Within ML-r2SCAN, TaAsO4 [P-1] is found to have a static dielectric constant of 19.7.

Within ML-r²SCAN and r²SCAN+rVV10, As2O5 [Cmcm] is found to have a static dielectric constant of 9.7.

Within ML-r2SCAN, MgRa$_2$HgO$_4$ [Imma, #74] is found to have a static dielectric constant of 18.0.

C$_2$H$_8$N$_4$O$_4$S$_2$ [P$\bar{1}$, #2] was studied in ML-r²SCANh, where its static dielectric constant equals 4.54.

Li8As2Te [R-3m] was studied in ML-r²SCANh, where its static dielectric constant equals 13.3.

Within ML-r²SCAN+U and HSE06, MnCoBiO$_5$ [P$\bar{4}$, #81] is found to have a static dielectric constant of 28.8.

Within ML-r²SCAN+U and HSE06, Sc$_3$Mn$_9$O$_{16}$ [P$\bar{4}$m2, #115] is found to have a static dielectric constant of 14.5.

Li$_4$Ni$_3$Sn$_3$Ta$_2$O$_{16}$ [Cm, #8] was studied in ML-r²SCAN+U, with HSE06's ε∞, where its static dielectric constant equals 14.9.

Ba6MgRu2O12 [C2/m] was studied in ML-r²SCAN and HSE06, where its static dielectric constant equals 18.1.

NaSrBP2O8 [Cc] was studied in ML-r2SCAN, where its static dielectric constant equals 6.8.

K$_2$LiLuH$_6$ [Pmm2, #25] was studied in ML-r2SCAN, where its static dielectric constant equals 8.3.

Cr$_2$CuO$_4$ [Cmce, #64] was studied in ML-r²SCAN and HSE06, where its static dielectric constant equals 12.1.